crystal; symmetry; case; theory; remark; result
rhombohedral tin ruthenium selenide (Sn₃RuSe₈); R3̄, no. 148; -; ML-r2SCAN; -; bulk modulus K 32.9 GPa
trigonal strontium indium zinc arsenide (Sr₃In₂Zn₂As₄); P3̄m1, no. 164; -; ML-r2SCAN; -; bulk modulus K 49.8 GPa
cubic intermetallic ScIr; Pm3̄m, no. 221; -; ML-r2SCAN; -; bulk resistivity at room temperature 3.62 μΩ cm
Cmce CoGe2(110) on C2/m SrBi2O4(100); -; -; ML-r²SCAN+rVV10 with HSE06 band edges; this method failed a lab check; Ec − EF at the interface 1.07 eV
La2CoHgBi; P4/mmm; -; ML-r²SCAN+rVV10; -; bulk modulus K 64 GPa
monoclinic sodium indium sulfide (Na₃InS₃); P2₁/c, no. 14; (001) facet, from the bulk band edges; ML-r2SCAN; -; ionization potential 5.04 eV
Pd; P63/mmc; dilute Ta solute; ML-r2SCAN; -; solution energy relative to the elemental solute -2.75 eV
Nb (110)/MoSSe monolayer (S side down) contact; -; -; ML-r²SCAN+rVV10; -; work of adhesion W_adh for rigid separation 2.16 J/m²